These calculated values have been blurred a little, so none is exact

Compound & Space group & Case & Method & Remark & Result \\
\hline
wurtzite ZnO & - & extra, interstitial hydrogen atom beside a zinc vacancy & approximate HSE06 & - & complex binding energy for total charge -1 2.93 eV \\
diamond & - & 1NN complex of P substituting for C with P at a site normally held by C & approximate HSE06 & P_C–P_C(-2) has rearranged away from the named sites; the host may rearrange around P_C–P_C(-2) & binding energy (positive if they attract) (Fermi level at the conduction band's bottom) 3.59 eV \\
wurtzite GaN & - & nearest-neighbor pair of interstitial fluorine and a calcium atom occupying a gallium site & approximate HSE06 & Ca_Ga–F_i can rearrange into a lower defect; F_i can rearrange into a lower defect & binding energy (Fermi level at the conduction band's bottom) -0.21 eV \\
beta-Ga2O3 & C2/m & nearest-neighbour pair of interstitial H and one Zr atom in place of a host Ga atom & approximate HSE06 & - & energy released by the reaction Zr_Ga(+1) + H_i(+1) + 2 e⁻ → Zr_Ga–H_i(0) 0.39 eV \\
monoclinic ZrO2 & - & Ge at a Zr site next to Nb at a Zr site & approximate HSE06 & - & binding energy (positive if they attract) (Ge_Zr(+1) + Nb_Zr(+1) → Ge_Zr–Nb_Zr(+2)) 0.23 eV \\
α-quartz GeO2 & - & complex of a single F atom replacing O and substitutional Hf on the Ge site at nearest-neighbour separation & approximate HSE06 & - & binding energy at E_F = the host's own trapped hole's level 0.6 eV \\
4H-SiC & - & complex of titanium replacing a silicon atom and a hydrogen atom at an interstitial site & approximate HSE06 & - & neutral binding energy 0.99 eV \\
α-Al2O3 & - & chlorine atom occupying an oxygen site paired with zirconium replacing an aluminum atom & approximate HSE06 & Cl_O–Zr_Al(-1) has rearranged away from the named sites; the host may rearrange around Cl_O–Zr_Al(-1) & binding energy of the pair in charge state -1 1.29 eV \\